Estimated by a model fitted to DFT

Within surrogate HSE06, a pair made of interstitial vanadium and Sn replacing Ga in ZB GaAs is found to have a binding energy (isolated defects minus complex) for (Sn_Ga–vanadium_i)^{0} formed from Sn_Ga^{+} + vanadium_i^{0} + e⁻ of 0.23 eV.
A pair made of interstitial Cr and Cl replacing S in zinc blende ZnS (space group F-43m) was studied in ML-predicted HSE06, where its binding energy (isolated defects minus complex) for (Cl_S–Cr_i)^{+} formed from Cl_S^{+} + Cr_i^{0} equals 0.28 eV.
Cu on Hf's site next to N on O's site in monoclinic HfO2 (space group P21/c) was studied in ML-estimated HSE06, where its binding energy (isolated defects minus complex) for (Cu_Hf–N_O)^{2+} formed from Cu_Hf^{-} + N_O^{3+} equals 3.65 eV.
A pair made of Si replacing Sc and Re replacing Sc in cubic Sc2O3 (space group Ia-3) was studied in surrogate HSE06, where its binding energy (isolated defects minus complex) for (Re_Sc–Si_Sc)^{2-} formed from Re_Sc^{-} + Si_Sc^{-} equals 0.54 eV.
A pair made of Ga replacing S and As replacing S in 2H-MoS2 (space group P63/mmc) was studied in surrogate HSE06, where its binding energy (isolated defects minus complex) for EF at the CBM equals -0.14 eV.
A pair made of interstitial vanadium and Se replacing O in rutile SnO2 (space group P42/mnm) was studied in ML-predicted HSE06, where its binding energy (isolated defects minus complex) for (Se_O–vanadium_i)^{+} formed from Se_O^{0} + vanadium_i^{+} equals 0.36 eV.
A pair made of interstitial Cl and N replacing O in zincite (ZnO) was studied in ML-HSE06, where its binding energy (isolated defects minus complex) for (N_O–Cl_i)^{+} formed from N_O^{0} + Cl_i^{+} equals 0.44 eV.
Within estimated HSE06, As on Hf's site next to Ga on Hf's site in HfZrO4 (space group Pc) (an ordered alloy) is found to have a binding energy (isolated defects minus complex) for (As_Hf–Ga_Hf)^{2+} formed from As_Hf^{+} + Ga_Hf^{+} of 0.4 eV.
A pair made of a substitutional Si dopant and a substitutional N dopant in C (space group Fd-3m) was studied in surrogate HSE06, where its binding energy (isolated defects minus complex) for (N_C–Si_C)^{+} formed from N_C^{+} + Si_C^{0} equals 1.14 eV.
Ba on Si's site next to interstitial F in alpha-quartz SiO2 (space group P3221) was studied in ML-predicted HSE06, where its binding energy (isolated defects minus complex) for (Ba_Si–F_i)^{2-} formed from Ba_Si^{-} + F_i^{-} equals 0.66 eV.
Within ML-predicted HSE06, I on O's site next to In on Y's site in cubic Y2O3 (space group Ia-3) is found to have a binding energy (isolated defects minus complex) for (I_O–In_Y)^{2-} formed from I_O^{-} + In_Y^{-} of 0.92 eV.
A pair made of Ti replacing Si and Pt replacing Si in 4H-SiC was studied in surrogate HSE06, where its binding energy (isolated defects minus complex) for (Pt_Si–Ti_Si)^{+} formed from Pt_Si^{+} + Ti_Si^{0} equals 0.12 eV.